{"compound": "Pm-3m SrZrO3(110) on Pm-3m SrZrO3(100)", "method": "ML-r2SCAN+rVV10 with HSE06 band edges", "VBO (film relative to the substrate) [eV]": -0.14}